# Output of a DFT surrogate for possibly hypothetical materials (not calculations)

ML-r2SCAN+rVV10 gives bilayer TaRuSe4 (remark: this method failed a lab check) a work of separation of 0.360 J/m².

ML-r2SCAN+rVV10 predicts that bilayer BaCNTeCl(H2O) (remark: this method failed a lab check) has a work of separation of 0.474 J/m².

ML-r2SCAN+rVV10 predicts that bilayer CuAs2O3Br2 (remark: this method failed a lab check) has a work of separation of 0.225 J/m².

ML-r2SCAN+rVV10 gives bilayer BiCl2 (remark: this method failed a lab check) a work of separation of 0.200 J/m².

ML-r2SCAN+rVV10 gives bilayer AgC2S2O6F6 (remark: this method failed a lab check) a work of separation of 0.157 J/m².

ML-r2SCAN+rVV10 gives bilayer Zn3In2S6 (remark: this method failed a lab check) a work of separation of 0.501 J/m².

ML-r2SCAN+rVV10 predicts that bilayer TaNi2Te3 (remark: this method failed a lab check) has a work of separation of 0.354 J/m².

ML-r2SCAN+rVV10 gives bilayer TaO3 (remark: this method failed a lab check) a work of separation of 0.426 J/m².

ML-r2SCAN+rVV10 predicts that bilayer YGaI (remark: this method failed a lab check) has a work of separation of 0.236 J/m².

ML-r2SCAN+rVV10 gives bilayer TaSe2 (remark: this method failed a lab check) a work of separation of 0.359 J/m².

ML-r2SCAN+rVV10 gives bilayer NiTiTe3 (remark: this method failed a lab check) a work of separation of 0.362 J/m².

ML-r2SCAN+rVV10 predicts that bilayer GaTe (remark: this method failed a lab check) has a work of separation of 0.232 J/m².

ML-r2SCAN+rVV10 gives bilayer Ta2PdTe6 (remark: this method failed a lab check) a work of separation of 0.352 J/m².

ML-r2SCAN+rVV10 predicts that bilayer BaGeCl4 (remark: this method failed a lab check) has a work of separation of 0.260 J/m².

ML-r2SCAN+rVV10 predicts that bilayer VSi2I2 (remark: this method failed a lab check) has a work of separation of 0.270 J/m².

ML-r2SCAN+rVV10 predicts that bilayer Sr2N (remark: this method failed a lab check) has a work of separation of 0.469 J/m².

ML-r2SCAN+rVV10 predicts that bilayer PtI2 (remark: this method failed a lab check) has a work of separation of 0.313 J/m².

ML-r2SCAN+rVV10 gives bilayer MoLi2Se4 (remark: this method failed a lab check) a work of separation of 0.233 J/m².

ML-r2SCAN+rVV10 predicts that bilayer Ta2SiSe4 (remark: this method failed a lab check) has a work of separation of 0.340 J/m².

ML-r2SCAN+rVV10 gives bilayer (IO)2TeO4 (remark: this method failed a lab check) a work of separation of 0.481 J/m².

ML-r2SCAN+rVV10 gives 2L 1T-W2PS2 (remark: this method failed a lab check) a work of separation of 0.375 J/m².

ML-r2SCAN+rVV10 gives bilayer SnGe2Se4 (remark: this method failed a lab check) a work of separation of 0.337 J/m².

ML-r2SCAN+rVV10 predicts that bilayer TaNiTe2 (remark: this method failed a lab check) has a work of separation of 0.372 J/m².

ML-r2SCAN+rVV10 predicts that bilayer HfITe (remark: this method failed a lab check) has a work of separation of 0.292 J/m².

ML-r2SCAN+rVV10 gives bilayer NiF2 (remark: this method failed a lab check) a work of separation of 0.319 J/m².

ML-r2SCAN+rVV10 predicts that bilayer HfZrSe4 (remark: this method failed a lab check) has a work of separation of 0.285 J/m².

ML-r2SCAN+rVV10 gives bilayer LuGeTe3 (remark: this method failed a lab check) a work of separation of 0.281 J/m².

ML-r2SCAN+rVV10 gives bilayer AgIO3 (remark: this method failed a lab check) a work of separation of 0.739 J/m².

ML-r2SCAN+rVV10 predicts that bilayer PtNb2Se3 (remark: this method failed a lab check) has a work of separation of 0.397 J/m².

ML-r2SCAN+rVV10 predicts that bilayer SrCNSCl(H2O) (remark: this method failed a lab check) has a work of separation of 0.559 J/m².

ML-r2SCAN+rVV10 predicts that bilayer MgIn2Se4 (remark: this method failed a lab check) has a work of separation of 0.256 J/m².

ML-r2SCAN+rVV10 gives bilayer VRuS4 (remark: this method failed a lab check) a work of separation of 0.378 J/m².